# Values estimated by a neural network

ML-r2SCAN+rVV10 gives a-Si28.5Mg12Ca4O19.9N35.5 (remark: a learned potential made the glass) a formation energy of -1.8 eV/atom.